non-crystalline ZnO-Ta₂O₅-SiO₂ (molar ratio 87.2:6.4:6.4) by ML-r2SCAN with HSE06's shift (remark: a learned potential made the glass; this method failed a lab check) -> predicted Tauc gap 3.15 eV
non-crystalline Y₀.₇₅Si₀.₂₅O₁.₁N₀.₃₅ by ML-r2SCAN with HSE06's shift (remark: a learned potential made the glass; this method failed a lab check) -> predicted Tauc gap 4.04 eV
amorphous Hf47Sr39Bi14 oxide by ML-r2SCAN with HSE06's shift (remark: a learned potential made the glass; this method failed a lab check) -> predicted Tauc gap 4.17 eV
non-crystalline BaO–Y₂O₃–SiO₂ (78 mol% BaO, 9.9 mol% Y₂O₃, 12.1 mol% SiO₂) by ML-r2SCAN with HSE06's shift (remark: a learned potential made the glass; this method failed a lab check) -> predicted Tauc gap 4.15 eV
amorphous Hf61Ti24Y15 oxide by ML-r2SCAN with HSE06's shift (remark: a learned potential made the glass; this method failed a lab check) -> predicted Tauc gap 4.37 eV
non-crystalline Ta₂O₅-Al₂O₃ (molar ratio 93:7) by ML-r2SCAN with HSE06's shift (remark: a learned potential made the glass; this method failed a lab check) -> predicted Tauc gap 4.69 eV
non-crystalline ZrO₂–Bi₂O₃–TiO₂ (63.2 mol% ZrO₂, 29 mol% Bi₂O₃, 7.7 mol% TiO₂) by ML-r2SCAN with HSE06's shift (remark: a learned potential made the glass; this method failed a lab check) -> predicted Tauc gap 3.64 eV
non-crystalline Ga₇₀S₁₉Nb₁₁ by ML-r2SCAN with HSE06's shift (remark: a learned potential made the glass; this method failed a lab check) -> predicted Tauc gap 1.48 eV
non-crystalline GeO₂–ZrO₂–BaO (47 mol% GeO₂, 41 mol% ZrO₂, 12 mol% BaO) by ML-r2SCAN with HSE06's shift (remark: a learned potential made the glass; this method failed a lab check) -> predicted Tauc gap 5.21 eV
non-crystalline Al₂O₃–SiO₂–CaO (60 mol% Al₂O₃, 35.2 mol% SiO₂, 4.8 mol% CaO) by ML-r2SCAN with HSE06's shift (remark: a learned potential made the glass; this method failed a lab check) -> predicted Tauc gap 5.88 eV
non-crystalline B₂O₃–P₂O₅–Al₂O₃–Li₂O (54 mol% B₂O₃, 24 mol% P₂O₅, 15 mol% Al₂O₃, 7 mol% Li₂O) by ML-r2SCAN with HSE06's shift (remark: a learned potential made the glass; this method failed a lab check) -> predicted Tauc gap 7.66 eV
amorphous Sb3Se69Te28 by ML-r2SCAN with HSE06's shift (remark: a learned potential made the glass; this method failed a lab check) -> predicted Tauc gap 0.89 eV
amorphous Ti62Pb20Nb18 oxide by ML-r2SCAN with HSE06's shift (remark: a learned potential made the glass; this method failed a lab check) -> predicted Tauc gap 3.79 eV
amorphous Al52Ba30B18 oxide by ML-r2SCAN with HSE06's shift (remark: a learned potential made the glass; this method failed a lab check) -> predicted Tauc gap 5.56 eV
non-crystalline HfO₂–Al₂O₃–La₂O₃ (76.5 mol% HfO₂, 13.6 mol% Al₂O₃, 9.9 mol% La₂O₃) by ML-r2SCAN with HSE06's shift (remark: a learned potential made the glass; this method failed a lab check) -> predicted Tauc gap 5.63 eV
non-crystalline In₂O₃–La₂O₃–Ga₂O₃–SnO₂ (29.6 mol% In₂O₃, 28.7 mol% La₂O₃, 15.7 mol% Ga₂O₃, 26.1 mol% SnO₂) by ML-r2SCAN with HSE06's shift (remark: a learned potential made the glass; this method failed a lab check) -> predicted Tauc gap 3.27 eV
amorphous As44Ge27Te29 by ML-r2SCAN with HSE06's shift (remark: a learned potential made the glass; this method failed a lab check) -> predicted Tauc gap 0.57 eV
amorphous Ni61La22Ti17 oxide by ML-r2SCAN with HSE06's shift (remark: a learned potential made the glass; this method failed a lab check) -> predicted Tauc gap 4.12 eV
non-crystalline As₃₀P₂₆S₂₄W₂₀ by ML-r2SCAN with HSE06's shift (remark: a learned potential made the glass; this method failed a lab check) -> predicted Tauc gap 1.54 eV
a-Ag₆₃Sb₃₇ by ML-r2SCAN with HSE06's shift (remark: a learned potential made the glass; this method failed a lab check) -> predicted Tauc gap 1.06 eV
amorphous Si37Zr30Al24B9 oxynitride with 24% N by ML-r2SCAN with HSE06's shift (remark: a learned potential made the glass; this method failed a lab check) -> predicted Tauc gap 4.18 eV
non-crystalline Y₂O₃–Al₂O₃–SiO₂–B₂O₃ (33.3 mol% Y₂O₃, 25 mol% Al₂O₃, 33.3 mol% SiO₂, 8.3 mol% B₂O₃) by ML-r2SCAN with HSE06's shift (remark: a learned potential made the glass; this method failed a lab check) -> predicted Tauc gap 6.12 eV
amorphous B48Al39Mo13 oxide by ML-r2SCAN with HSE06's shift (remark: a learned potential made the glass; this method failed a lab check) -> predicted Tauc gap 4.23 eV
non-crystalline SnO₂–La₂O₃–GeO₂ (61.2 mol% SnO₂, 25 mol% La₂O₃, 13.7 mol% GeO₂) by ML-r2SCAN with HSE06's shift (remark: a learned potential made the glass; this method failed a lab check) -> predicted Tauc gap 3.56 eV
non-crystalline TiO₂–K₂O–Al₂O₃ (63.9 mol% TiO₂, 24.5 mol% K₂O, 11.6 mol% Al₂O₃) by ML-r2SCAN with HSE06's shift (remark: a learned potential made the glass; this method failed a lab check) -> predicted Tauc gap 4.60 eV
non-crystalline Al₀.₉₆Mg₀.₀₄O₀.₅₂N₀.₆₄ by ML-r2SCAN with HSE06's shift (remark: a learned potential made the glass; this method failed a lab check) -> predicted Tauc gap 4.03 eV
non-crystalline Al₂O₃–Ta₂O₅–Li₂O (52 mol% Al₂O₃, 40 mol% Ta₂O₅, 8 mol% Li₂O) by ML-r2SCAN with HSE06's shift (remark: a learned potential made the glass; this method failed a lab check) -> predicted Tauc gap 4.95 eV
non-crystalline P₂O₅–Bi₂O₃–Al₂O₃ (72 mol% P₂O₅, 22 mol% Bi₂O₃, 6 mol% Al₂O₃) by ML-r2SCAN with HSE06's shift (remark: a learned potential made the glass; this method failed a lab check) -> predicted Tauc gap 5.25 eV
non-crystalline Al₀.₅₄Sc₀.₂₇Si₀.₁₅Hf₀.₀₄O₀.₈₁N₀.₅₂ by ML-r2SCAN with HSE06's shift (remark: a learned potential made the glass; this method failed a lab check) -> predicted Tauc gap 4.34 eV
non-crystalline S₆₇Sb₂₈Sc₅ by ML-r2SCAN with HSE06's shift (remark: a learned potential made the glass; this method failed a lab check) -> predicted Tauc gap 1.82 eV
non-crystalline ZrO₂–WO₃–B₂O₃ (68.4 mol% ZrO₂, 24.6 mol% WO₃, 7 mol% B₂O₃) by ML-r2SCAN with HSE06's shift (remark: a learned potential made the glass; this method failed a lab check) -> predicted Tauc gap 4.27 eV
non-crystalline Se₅₁Ge₂₅In₂₄ by ML-r2SCAN with HSE06's shift (remark: a learned potential made the glass; this method failed a lab check) -> predicted Tauc gap 0.75 eV